Crystal & Symmetry & System & Functional & Remark & Result \\
\hline
orthorhombic Pd7Ba2P4 & Pmn21 & - & ML-r²SCAN & - & Drude plasma frequency 2.1 eV \\
orthorhombic CoSc3C4 & Immm & - & ML-r²SCAN, quasi-harmonic to first order & - & direction-averaged linear expansion coefficient α_L(300 K) computed with the r2SCAN functional 7 10⁻⁶/K \\
SiO2/HfO2 (amorphous, oxide dipole layer with Ag/La = 50/50) & - & - & ML-r²SCAN & a learned potential made the glass; this method failed a lab check; the HfO2 is largely crystalline & V_th shift -0.87 V \\
Ga2AsSb(110) with a Rh2Sb overlayer & - & - & ML-r²SCAN & - & specific interface energy γ_i 0.2 J/m^2 \\
Pa-3 MgTe2(110) on P3221 SiO2(10-10) & - & - & ML-r²SCAN+rVV10 with HSE06 band edges & - & valence-band offset (MgTe2 minus SiO2) 4.0 eV \\
K0.5Na0.5TaO3/Y0.5Bi0.5GaO3 heterojunction, coherently strained to (001)-oriented SrTiO3 & - & - & an ML model of a dielectric-dependent hybrid+SOC & this method failed a lab check & conduction-band offset (Y0.5Bi0.5GaO3 minus K0.5Na0.5TaO3) 1.3 eV \\
monoclinic NbHf2Cs2Br14 & P2/c & - & ML-r²SCAN+rVV10 & - & effective mass of electrons 6 m_0 \\
orthorhombic VOBr3 & Pnma & (111) facet & ML-r²SCAN+rVV10 & - & surface formation energy 0.1 J/m^2 \\
orthorhombic LuSi & Pnma & - & ML-r²SCAN & - & electron-phonon resistivity at 300 K 21 μΩ·cm \\
orthorhombic Pb2BaS3 & Cmc21 & neutral S monovacancy, S-rich regime & ML-r²SCAN+rVV10 & - & energy of formation 2.6 eV \\
a-Si25.5La5.4Mg5O64.1 & - & - & ML-r²SCAN+rVV10 & a learned potential made the glass & mass density ρ_m 3.1 g/cc \\
NaSbO3/La0.5Y0.5ScO3 heterojunction, coherently strained to (001)-oriented SrTiO3 & - & - & an ML model of a dielectric-dependent hybrid+SOC & this method failed a lab check & valence-band offset (NaSbO3 minus La0.5Y0.5ScO3) -0.9 eV \\
orthorhombic Ba3SrCa4Si3Sn & Cmmm & - & ML-HSE & - & predicted bandgap energy 0.2 eV \\
orthorhombic Cd3Cu2Te12Au4 & Pna21 & - & ML-HSE & - & predicted bandgap energy 0.7 eV \\
a-Y34La6O60 & - & - & ML-r²SCAN+rVV10 & a learned potential made the glass & mass density ρ_m 5.3 g/cc \\
cubic Zn2VTi & Fm-3m & (331) facet & an ML model of the study of adsorption in HSE06 (starting from r²SCAN's structures) & - & OH adsorption energy (HSE06) -1.9 eV \\